Estimated by a model fitted to DFT

| compound | theory | remark | work of separation [J/m²] |
|---|---|---|---|
| KPrS<sub>2</sub>(10-14) (R-3m) on magnesium fluoride (100) (P4<sub>2</sub>/mnm) | ML-r2SCAN+rVV10 | - | 0.42 |
| titanium dioxide (101) (I4<sub>1</sub>/amd) on potassium phosphide (10-10) (P6<sub>3</sub>/mmc) | ML-r2SCAN+rVV10 | - | 0.69 |
| potassium magnesium fluoride (110) covered by strontium(111) | ML-r2SCAN+rVV10 | this method failed a lab check: a work of adhesion's change between two substrates | 0.54 |
| tantalum(111) (Im-3m) on cesium auride (110) (Pm-3m) | ML-r2SCAN+rVV10 | this method failed a lab check: work of separation | 1.6 |
| Ir<sub>2</sub>Si(001) (Pnma) on thorium mononitride (100) (Fm-3m) | ML-r2SCAN+rVV10 | - | 3.13 |
| Fm-3m TiC(100) on P-3m1 TiS2(0001) | ML-r2SCAN+rVV10 | this method failed a lab check: work of separation | 0.78 |
| titanium dioxide (100) (P4<sub>2</sub>/mnm) on barium hydride chloride (001) (P4/nmm) | ML-r2SCAN+rVV10 | - | 0.62 |
| Ir<sub>3</sub>Si(101) (I4/mcm) on chromia(01-12) (R-3c) | ML-r2SCAN+rVV10 | this method failed a lab check: work of separation | 2.13 |
| dihafnium silicide (001) (I4/mcm) on vanadium diboride (10-12) (P6/mmm) | ML-r2SCAN+rVV10 | - | 4.72 |
| scandium nitride (100) (Fm-3m) on neodymium oxide (0001) (P-3m1) | ML-r2SCAN+rVV10 | - | 1.33 |
| lithium(111) (Im-3m) on tungsten(111) (Im-3m) | ML-r2SCAN+rVV10 | - | 2.63 |
| Y<sub>6</sub>WO<sub>12</sub>(10-11) (R-3) on RbTmO<sub>2</sub>(10-14) (R-3m) | ML-r2SCAN+rVV10 | - | 1.22 |
| gallium(111) (Cmce) on thorium diselenide (101) (Pnma) | ML-r2SCAN+rVV10 | this method failed a lab check: work of separation | 0.67 |
| copper germanide (001) (Pmmn) on thorium(100) (Fm-3m) | ML-r2SCAN+rVV10 | - | 2.86 |
| palladium(111) (Fm-3m) on hafnium dihydride (101) (I4/mmm) | ML-r2SCAN+rVV10 | - | 3.8 |
| P4/mmm NbRu(101) on P-3m1 PtSe2(0001) | ML-r2SCAN+rVV10 | - | 2.03 |
| Cmcm CaPtO3(010) on Pnnm RuAs2(010) | ML-r2SCAN+rVV10 | - | 1.14 |
| Mo<sub>3</sub>B<sub>2</sub>(100) (P4/mbm) on Pt<sub>2</sub>Ge<sub>3</sub>(100) (Pnma) | ML-r2SCAN+rVV10 | - | 3.88 |
| titanium disilicide (010) (Cmcm) on LaRh<sub>2</sub>(100) (Fd-3m) | ML-r2SCAN+rVV10 | - | 3.78 |
| Nb<sub>2</sub>Se<sub>3</sub>(10-1) (P2<sub>1</sub>/m) on AlInAs<sub>2</sub>(112) (P-4m2) [zincblende (110)] | ML-r2SCAN+rVV10 | this method failed a lab check: work of separation | 0.3 |
| palladium monogermanide (101) (Pnma) on magnesium(0001) (P6<sub>3</sub>/mmc) | ML-r2SCAN+rVV10 | - | 2.12 |
| R-3c LaCuO3(11-20) on R3c LiTaO3(11-20) | ML-r2SCAN+rVV10 | this method failed a lab check: work of separation | 2.35 |
| dinickel silicide (101) (Pnma) on silver aluminum selenide (110) (I-42d) | ML-r2SCAN+rVV10 | this method failed a lab check: work of separation | 1.52 |
| HfMo<sub>2</sub>(100) (Fd-3m) on zirconium(0001) (P6<sub>3</sub>/mmc) | ML-r2SCAN+rVV10 | - | 4.42 |